| crystal | symmetry | system | functional | remark | E_form (EF at midgap) [eV] |
|---|---|---|---|---|---|
| CdAg2Ge7Sb6Se19 | Cc, #9 | Se on the Ge site (Se_{Ge}), in the growth environment that most promotes this defect | ML-r2SCAN+rVV10 with HSE06 band edges | further charges may be stable | 1.26 |
| ZnAlSbSe | R3m | Se on Sb's site, in the growth that favours it most | ML-r2SCAN with HSE06 band edges | further charges may be stable | 0.44 |
| CaTi2O2(PO4)2 | P2_1/c, #14 | missing Ca atom (V_{Ca}), in the growth environment that most promotes this defect | ML-r2SCAN with HSE06 band edges | further charges may be stable | 2.05 |
| CsKAu2Se2 | Amm2, #38 | Ba at the Au position (Ba_{Au}), in the growth environment that most promotes this defect | ML-r2SCAN+rVV10 with HSE06 band edges | further charges may be stable | 2.17 |